## LaScO3(001) covered by Ca(111)
ML-r²SCAN+rVV10 results
remark: this method failed a lab check
ideal work of separation (W_sep): 1.2 J m-2

## Hf-terminated HfB2(0001) covered by Ag(111)
ML-r²SCAN+rVV10 results
remark: this method failed a lab check
ideal work of separation (W_sep): 3.3 J m-2

## IrSi(011) covered by Al(001)
ML-r²SCAN+rVV10 results
remark: this method failed a lab check
ideal work of separation (W_sep): 2.7 J m-2

## Ti-terminated Ti5Si3(10−11) covered by Cu(001)
ML-r²SCAN+rVV10 results
remark: this method failed a lab check
ideal work of separation (W_sep): 3.4 J m-2

## S-terminated Ti2SC(0001) covered by Cu(111)
ML-r²SCAN+rVV10 results
remark: this method failed a lab check
ideal work of separation (W_sep): 1.9 J m-2

## Zn(0001) on La2SiO5(100) (X1 oxyorthosilicate structure)
ML-r²SCAN+rVV10 results
remark: this method failed a lab check
ideal work of separation (W_sep): 0.8 J m-2

## Pd2Si(10−11) covered by Ir(001)
ML-r²SCAN+rVV10 results
remark: this method failed a lab check
ideal work of separation (W_sep): 3.9 J m-2

## Y(0001) on Zr-ended ZrB2(0001) (aluminium diboride structure)
ML-r²SCAN+rVV10 results
remark: this method failed a lab check
ideal work of separation (W_sep): 3.0 J m-2

## PbO(001) covered by TiN(001)
ML-r²SCAN+rVV10 results
remark: this method failed a lab check
ideal work of separation (W_sep): 0.4 J m-2

## MgO(110) covered by Ce(001)
ML-r²SCAN+rVV10 results
remark: this method failed a lab check
ideal work of separation (W_sep): 2.1 J m-2

## Rh(001) on TaN-ended TaN(0001) (ε-TaN structure)
ML-r²SCAN+rVV10 results
remark: this method failed a lab check
ideal work of separation (W_sep): 3.3 J m-2

## LiYF4(112) covered by Os(0001)
ML-r²SCAN+rVV10 results
remark: this method failed a lab check
ideal work of separation (W_sep): 0.6 J m-2

## LiNbO3(11−20) covered by Pt(111)
ML-r²SCAN+rVV10 results
remark: this method failed a lab check
ideal work of separation (W_sep): 1.1 J m-2

## Ti-terminated Ti3SiC2(0001) covered by Ga(010)
ML-r²SCAN+rVV10 results
remark: this method failed a lab check
ideal work of separation (W_sep): 3.6 J m-2

## Ti2N(101) covered by Cr(110)
ML-r²SCAN+rVV10 results
remark: this method failed a lab check
ideal work of separation (W_sep): 3.2 J m-2

## Pd(001) on Sr-ended SrHfO3(010) (orthorhombic perovskite structure)
ML-r²SCAN+rVV10 results
remark: this method failed a lab check
ideal work of separation (W_sep): 1.2 J m-2